Estimates for ideal, clean interfaces

Pm-3m MgAg(110)/I4/mmm Sr2TiO4(001) interface by ML-r2SCAN+rVV10 (remark: this method failed a lab check: work of separation) → work per unit area to separate the interface into two free surfaces 0.8 J m-2
P63/mmc Os(10-10)/R-3m RbPrSe2(10-14) interface by ML-r2SCAN+rVV10 (remark: this method failed a lab check: work of separation) → work per unit area to separate the interface into two free surfaces 1.7 J m-2
Pm-3m NiAl(110)/I4/m Nb5Se4(100) interface by ML-r2SCAN+rVV10 → work per unit area to separate the interface into two free surfaces 0.8 J m-2
P63/mmc Ti3Al(0001)/Pnma SrZnO2(001) interface by ML-r2SCAN+rVV10 (remark: this method failed a lab check: work of separation) → work per unit area to separate the interface into two free surfaces 3.6 J m-2
Immm Ti3B4(001)/P63/m Ba4Ta2O9(10-12) interface by ML-r2SCAN+rVV10 (remark: this method failed a lab check: work of separation) → work per unit area to separate the interface into two free surfaces 1.1 J m-2
Pnnm CrB4(001)/R-3m Sr3P2O8(0001) interface by ML-r2SCAN+rVV10 (remark: this method failed a lab check: work of separation) → work per unit area to separate the interface into two free surfaces 1.2 J m-2
P42/mnm IrO2(101)/Fm-3m Cu(100) interface by ML-r2SCAN+rVV10 → work per unit area to separate the interface into two free surfaces 2.4 J m-2
Fm-3m VH2(110)/F-43m GaAs(110) interface by ML-r2SCAN+rVV10 (remark: this method failed a lab check: work of separation) → work per unit area to separate the interface into two free surfaces 1.5 J m-2
Pm-3m TaIr3(100)/Pm-3m CsPbBr3(110) interface by ML-r2SCAN+rVV10 (remark: this method failed a lab check: work of separation) → work per unit area to separate the interface into two free surfaces 1.2 J m-2
Pm-3m TbZn(100) on Cmcm CrB(021) by ML-r2SCAN+rVV10 → work per unit area to separate the interface into two free surfaces 4.4 J m-2
I4/m Zr5Te4(110)/Fd-3m TiW(110) [bcc (110)] interface by ML-r2SCAN+rVV10 → work per unit area to separate the interface into two free surfaces 2.2 J m-2
Fm-3m NbC(100)/Fm-3m YSe(100) interface by ML-r2SCAN+rVV10 → work per unit area to separate the interface into two free surfaces 1.3 J m-2
Al(001) on LaInO3(010) (orthorhombic perovskite structure) by ML-r2SCAN+rVV10 (remark: this method failed a lab check: a work of adhesion's change between two substrates) → reversible work per unit area to separate the interface into two free surfaces 2.9 J m-2
Fd-3m YIr2(100)/Fm-3m RbI(110) interface by ML-r2SCAN+rVV10 (remark: this method failed a lab check: work of separation) → work per unit area to separate the interface into two free surfaces 0.7 J m-2
Fm-3m ZrB12(111) on P-3m1 Ta2C(0001) by ML-r2SCAN+rVV10 → work per unit area to separate the interface into two free surfaces 7.8 J m-2
Pbcn Mo2C(010)/I4/m Ti5Se4(110) interface by ML-r2SCAN+rVV10 → work per unit area to separate the interface into two free surfaces 2.6 J m-2